ML estimates for materials that may not exist

When a-Si-Mg-O (cation ratio Si:Mg = 83:17) is calculated with an ML model of a learned potential, the density ρ is 2.3 g/cm^3.
We ran ML-DFT-r2SCAN on Hf2InGe2Te5 (Fmm2) and found that its enthalpy of formation is -0.5 eV per atom.
When TaIrZn (P-62m) is calculated with ML-DFT-r2SCAN, the enthalpy of formation is -0.5 eV per atom.
When TaW2Co2NiB3 (P2_1/c) is calculated with ML-DFT-r2SCAN, the G is 205 GPa.
When Mg5ZrAs3Rh3 (P6_3/mmc) is calculated with ML-DFT-r2SCAN, the enthalpy of formation is -0.7 eV per atom.
We ran ML-r²SCAN+U on Cs2WF7 (C2/c) and found that its hole mass is 37 m_e.
We ran ML-r²SCAN with HSE06 band edges on diamond(110) with a CoSi2 overlayer (remark: this method failed a lab check) and found that its electron Schottky barrier is 4.4 eV.
We ran ML-HSE06 + spin-orbit coupling on the In0.0625Al0.9375As0.375P0.625/InxAl1−xAs (x = 0.8125) heterojunction, (001) orientation, at the in-plane lattice constant of GaAs (remark: this method failed a lab check) and found that its valence-band offset (In0.0625Al0.9375As0.375P0.625 minus In0.8125Al0.1875As) is -0.9 eV.
When a neutral S vacancy in ErAl3S6 (C2/c) (S-rich) is calculated with ML-DFT-r2SCAN, the formation enthalpy is 3.5 eV.
When GaN(10-10) with a Zr5Si3 overlayer is calculated with ML-r²SCAN with HSE06 band edges (remark: this method failed a lab check), the electron Schottky barrier is 0.8 eV.
We ran ML-DFT-r2SCAN on a (13-3)-oriented surface of YSc2Mn14V7Rh10 (Cc) and found that its electron work function is 4.0 eV.
We ran an ML model of the study of adsorption in HSE06 (starting from r²SCAN's structures) on a (110)-oriented surface of Co3Ta (Pnma) and found that its E_ads of OH (HSE06) is -1.3 eV.
When the CaxPb1−xZrO3 (x = 0.5)/BaZrO3 heterojunction, (001) orientation, at the in-plane lattice constant of LaScO3 is calculated with an ML model of a dielectric-dependent hybrid + spin-orbit coupling (remark: this method failed a lab check), the valence-band offset (Ca0.5Pb0.5ZrO3 minus BaZrO3) is 1.4 eV.
We ran ML-r²SCAN+rVV10 on (C4H10O2La)Cl·H2O (P1) and found that its hole mass is 7 m_e.
When a (150)-oriented surface of MnW2CoB3 (Cmcm) is calculated with ML-DFT-r2SCAN, the γ_surf is 3.2 J/m^2.
We ran ML-r²SCAN+rVV10 with HSE06 band edges on the Sr_{i} defect in Sr2CaSb2 (Ibam) (in the growth that favours it most) (remark: further charges may be stable) and found that its defect formation enthalpy with the Fermi energy at midgap is 1.3 eV.